amorphous As24Si30Ga3Te43; ML-hybrid DFT (HSE06) (remark: a learned potential made the glass); estimated band gap excluding tail states 1.66 eV